Output of a DFT surrogate (not first-principles results)

Formula & Space group & Case & Functional & Valence band maximum below the vacuum level [eV] \\
\hline
cubic PtSeS (110) surface & P2$_1$3, cubic & from the bulk band edges & ML-HSE06 & 6.16 \\
cubic copper niobium sulfide (Cu$_3$NbS$_4$) & P$\bar{4}$3m, cubic & (110) facet, from the bulk band edges & ML-HSE06 & 5.49 \\
monoclinic BiMnTiO$_5$ (100) surface & C2/c, monoclinic & from the bulk band edges & ML-r²SCAN+U & 5.79 \\
rhombohedral Sr$_3$Fe$_2$O$_6$ (01$\bar{1}$2) surface & R$\bar{3}$c, rhombohedral & from the bulk band edges & ML-HSE06 & 4.89 \\
triclinic C$_{12}$H$_{16}$O$_5$ (011) surface & P$\bar{1}$, triclinic & from the bulk band edges & ML-r2SCAN & 5.67 \\
monoclinic BiYO$_3$ (111) surface & C2/c, monoclinic & from the bulk band edges & ML-HSE06 & 5.99 \\
Zn2TeSe & Cm & (010) surface, from the bulk band edges & ML-r2SCAN & 5.48 \\
Ba2CaSnSe4 & P2/m & (111) surface, from the bulk band edges & ML-HSE06 & 4.15 \\
orthorhombic Sr$_5$Ge$_2$P$_6$ (010) surface & Pbam, orthorhombic & from the bulk band edges & ML-HSE06 & 2.12 \\
orthorhombic Ba$_2$ZnMoO$_6$ (102) surface & Pmc2$_1$, orthorhombic & from the bulk band edges & ML-r2SCAN & 5.36 \\
monoclinic C$_{14}$H$_{15}$N$_3$OS (11$\bar{1}$) surface & P2$_1$, monoclinic & from the bulk band edges & ML-HSE06 & 5.79 \\
monoclinic PbTe$_3$O$_7$ (001) surface & P2$_1$/m, monoclinic & from the bulk band edges & ML-r2SCAN & 5.71 \\
monoclinic Ba$_7$CaP$_2$H$_2$O$_{16}$ (201) surface & P2$_1$/c, monoclinic & from the bulk band edges & ML-HSE06 & 5.35 \\
cubic yttrium lithium fluoride (LiYF$_4$) & Ia$\bar{3}$d, cubic & (110) facet, from the bulk band edges & ML-r2SCAN & 9.62 \\
cubic Cs$_2$KYbBr$_6$ (311) surface & Fm$\bar{3}$m, cubic & from the bulk band edges & ML-HSE06 & 7.14 \\
monoclinic Pb$_2$CdO$_2$Br$_2$ (10$\bar{1}$) surface & C2/m, monoclinic & from the bulk band edges & ML-r²SCAN+rVV10 & 6.06 \\